{"compound": "crystalline Ti3ZrC4 on amorphous ZrO2", "method": "ML-DFT-r2SCAN", "remark": "a learned potential made the glass; this method failed a lab check", "effective metal work function [eV]": 4.6}
{"compound": "β-Al0.25In0.5Ga1.25O3/β-Ga2O3 on β-Al0.25In0.25Ga1.5O3(001)", "method": "an ML model of a dielectric-dependent hybrid with spin–orbit coupling", "remark": "this method failed a lab check", "conduction band discontinuity ΔEc (positive if higher in β-Ga2O3) [eV]": 0.1}
{"compound": "C6H5O2V", "space_group": "#82", "method": "ML-r²SCAN+rVV10", "remark": "without LO-TO splitting", "highest Γ-point phonon frequency [cm⁻¹]": 3243}
{"compound": "Au3In on InP(100)", "method": "ML-DFT-r2SCAN", "interfacial energy [J m⁻²]": 0.4}
{"compound": "YCu2 on GaN(0001)", "method": "ML-r²SCAN with HSE06 band edges", "remark": "this method failed a lab check", "n-type Schottky barrier height [eV]": 1.0}
{"compound": "CoSrO3", "space_group": "#62", "method": "ML-DFT-HSE06", "high-frequency relative permittivity": 6.4}
{"compound": "PdP2", "space_group": "C2/c", "system": "O on P's site, in the growth that favours it most", "method": "ML-r²SCAN with HSE06 band edges", "remark": "further charges may be stable", "formation energy with the Fermi level at midgap [eV]": 2.0}
{"compound": "Ga2MnSc", "space_group": "#63", "method": "ML-DFT-r2SCAN", "plasma energy [eV]": 3.7}